ML estimates (not calculations):

Compound	Space group	System	Method	Result
trigonal RbBi₃O₄Br₂	P31m	-	ML-r²SCAN+rVV10	predicted band gap 2.65 eV
rhombohedral Ba₂ZrW₂N₆	R-3m	neutral point defect V(N), N-rich growth conditions	ML-r²SCAN	formation energy E_f 2.83 eV